compound  space group  case  functional  migration barrier [eV]
orthorhombic SrSi<sub>2</sub>O<sub>5</sub>  Pnma, no. 62  Sr vacancy diffusion, ion charge: 2, path: the easiest  ML-HSE06 on a learned potential's paths  1.8